A fitted model's guesses for real and hypothetical materials.

[ML-r2SCAN+rVV10] amorphous Fe44Zn37W19 oxide (remark: a learned potential made the glass): volumetric mass density = 5.8 g/cm^3
[ML-r2SCAN meta-GGA] tetragonal Mo2Y2Ba3As2O5 in I4/mmm, No. 139, neutral v_Mo, Mo-rich: E_form = 0.7 eV
[ML-r2SCAN meta-GGA] monoclinic Bi4Ga2Ti8H3 in P21/m, No. 11: predicted electronic band gap = 0.0 eV
[ML-HSE06 hybrid DFT] trigonal Rh21Pd10Ir3Bi8Ga12 in P-3m1, No. 164: predicted electronic band gap = 0.0 eV